# Learned estimates of DFT results (not simulated directly)

[ML-DFT (r2SCAN)] Sc3O5 (C2/c): electron effective mass m* = 3.1 m₀
[ML-DFT (r2SCAN)] amorphous Al0.67Sr0.19K0.14O1.265 (remark: a learned potential made the glass): static k value = 8.7
[ML-HSE06 + spin-orbit coupling] interface of Zn0.75Cd0.25S0.8125Se0.1875 with ZnxCd1−xS (x = 0.6875), strained to GaAs (001) (remark: this method failed a lab check): valence band step from Zn0.6875Cd0.3125S to Zn0.75Cd0.25S0.8125Se0.1875 = 0.15 eV
[ML-DFT (r2SCAN)] Y7MnCu8Pt2Se2 (Imm2): shear modulus μ = 33.8 GPa
[ML-r²SCAN+U] FeB3O6 (P63/mmc), (10-10) surface: ionization energy = 7.61 eV
[ML-r²SCAN+rVV10] Zn3P2O8 (Cmce), (110) surface: γ_surf = 0.83 J/m²
[ML-DFT (r2SCAN)] Au7Ag (P4/mmm) (remark: without LO-TO splitting): highest-frequency Γ mode without LO–TO splitting = 161 cm-1
[ML-DFT (r2SCAN)] largely disordered BaSr/a-HfO2 stack (remark: a learned potential made the glass): unrelaxed W_sep = 2.68 J/m²
[ML-r²SCAN with hybrid band edges] amorphous Si1O0.8N0.8 on InAlAs2 (remark: a learned potential made the glass; this method failed a lab check): conduction band offset (Si1O0.8N0.8 relative to InAlAs2) = 2.68 eV
[ML-HSE06 + spin-orbit coupling] interface of AlAs1−xSbx (x = 0.5625) with Hg0.125Cd0.875S0.6875Se0.3125, strained to InP (110) (remark: this method failed a lab check): conduction band step from AlAs0.4375Sb0.5625 to Hg0.125Cd0.875S0.6875Se0.3125 = -1.06 eV
[ML-hybrid DFT (HSE06)] wurtz-stannite Cu2HgSiS4, Al at the Si position (remark: further charges may be stable): (0/-) defect level above the top of the valence band = 0.07 eV
[ML-DFT (r2SCAN)] Ni3Mo on amorphous SiO2 (remark: a learned potential made the glass): unrelaxed W_sep = 0.72 J/m²
[ML-r²SCAN with HSE06 band edges] film of RhSn2 on AlGaN2(10-10) (remark: this method failed a lab check): electron Schottky barrier = 2.10 eV
[ML-r²SCAN+U+rVV10] (10-1)-oriented Ca2Cu3NiO6 surface (Pm): ionization energy = 4.65 eV
[ML-DFT (r2SCAN)] CaMnNBr (Pmmn): shear modulus μ = 22.9 GPa
[ML-DFT (r2SCAN)] Nb, isolated Ti solute atom: solution energy relative to the elemental solute = 0.20 eV
[ML-DFT (r2SCAN)] MgPd (P4/mmm): plasma frequency ωp = 7.46 eV
[ML-DFT (r2SCAN)] Zr3In5 (P4/nmm): ΔHf = -0.36 eV/atom
[ML-hybrid DFT (HSE06)] Sn4Sb6Pb2O21 (Fd-3m): electronic dielectric constant = 4.93
[ML-r²SCAN+rVV10] amorphous Si85B11Al4 oxynitride with 40% N (remark: a learned potential made the glass): Young's modulus = 129 GPa
[ML-r²SCAN+rVV10] film of Ba(110) on Ta2O5(110) (remark: this method failed a lab check): ideal work of separation = 1.86 J/m²
[ML-r²SCAN+U] Mn3TiO8 (P63mc), at 300 K: lattice thermal conductivity κ_pure of isotopically pure material = 21.6 W/(m K)
[ML-DFT (r2SCAN)] (010)-oriented TiCr2Cu surface (Pmmn): WF = 4.35 eV
[ML-r²SCAN with HSE06's shift] amorphous As9Ge14Se77 (remark: a learned potential made the glass; this method failed a lab check): predicted optical band gap Eg from the Tauc plot = 1.69 eV